Surrogate-model predictions

Formula, Symmetry, Case, Method, Remark, Result
4H-SiC, P63mc, Al on Si's site next to Cl on C's site, ML-predicted HSE06, shallow levels aren't counted, charge-state transition level (0/1+) referenced to the VBM 2.52 eV
polar orthorhombic HfO2, Pca21, (Fe_Hf–Mg_Hf) defect complex, ML-predicted HSE06, -, pairing energy for (Fe_Hf–Mg_Hf)^1+ from Fe_Hf^1+ + Mg_Hf^0 (positive means attraction) 0.64 eV
Sc2O3, Ia-3, "C migration by the vacancy mechanism, bixbyite, on Sc's site, paired with a vacancy of Sc, charge -2", ML-HSE06, -, migration barrier 2.62 eV
α-quartz SiO2, P3221, (Cd_Si–Zn_Si) defect complex, ML-predicted HSE06, shallow levels aren't counted, charge-state transition level (0/1+) referenced to the VBM 0.55 eV
zinc-blende GaAs, F-43m, "Cr_i migration, triply positive", estimated r²SCAN, -, migration barrier 1.32 eV
GaP, F-43m, "Ni migration by the vacancy mechanism, zinc-blende, on Ga's site, paired with a vacancy of Ga, charge -2", ML-r²SCAN, -, migration barrier 2.1 eV
diamond cubic Si, Fd-3m, (As_Si–Mn_i) defect complex, ML-predicted HSE06, -, pairing energy for EF at the VBM (positive means attraction) -0.71 eV
bixbyite In2O3, -, (Be_In–Mg_In) defect complex, surrogate HSE06, shallow levels aren't counted, charge-state transition level (1−/0) under the CBM 1.11 eV
h-BN, -, (Ti_B–O_i) defect complex, surrogate HSE06, shallow levels aren't counted, charge-state transition level (1−/1+) referenced to the VBM 2.1 eV
diamond-cubic Ge, Fd-3m, Bi on Ge's site next to interstitial Na, estimated HSE06, -, pairing energy for (Bi_Ge–Na_i)^0 from Bi_Ge^1+ + Na_i^1+ + 2 e⁻ (positive means attraction) 0.08 eV
wurtzite GaN, -, (Te_N–Mn_i) defect complex, ML-HSE06, -, pairing energy for (Te_N–Mn_i)^4+ from Te_N^1+ + Mn_i^3+ (positive means attraction) -1.42 eV
β-Ga2O3, C2/m, Sb on Ga's site next to Sn on Ga's site, ML-predicted HSE06, -, pairing energy for neutral defects (positive means attraction) 0.02 eV
bromellite (BeO), -, (Ti_Be–Li_i) defect complex, ML-predicted HSE06, shallow levels aren't counted, charge-state transition level (2+/3+) referenced to the VBM 3.18 eV
Ga1 In1 O4 Zn1, P2/m, "(Sr_Ga–Li_i) defect complex, an ordered alloy", ML-HSE06, -, pairing energy for (Sr_Ga–Li_i)^1+ from Sr_Ga^0 + Li_i^1+ (positive means attraction) 0.26 eV
rutile GeO2, P42/mnm, (Sn_Ge–Mn_i) defect complex, surrogate HSE06, shallow levels aren't counted, charge-state transition level (2+/3+) referenced to the VBM 1.12 eV
θ-Al2O3, C2/m, "S_i migration, doubly positive", ML-HSE06, -, migration barrier 0.73 eV